Surrogate-model predictions

compound & method & remark & work of separation [J/m²] \\
\hline
Au(001) on CrB-structured VB(101) & ML-estimated r2SCAN+rVV10 & this method has passed no lab check, and failed one on pairs that react & 2.9 \\